Li$_8$CdTeAs$_4$ (space group P4bm); ML-r2SCAN+rVV10 (remark: without LO-TO splitting); top zone-centre optical mode 409 cm⁻¹